Properties predicted by machine learning for known or invented materials (not simulated directly).

When CaSrRa$_2$Te$_4$ [#10] is calculated with ML-r²SCAN+rVV10, the specific isochoric heat capacity c$_v$ at T = 298 K is 0.18 J g⁻¹ K⁻¹. We ran ML-r²SCAN on HfPd6Ge [Cmmm] and found that its spectral reflectance R(λ) at 650 nm is 56 %.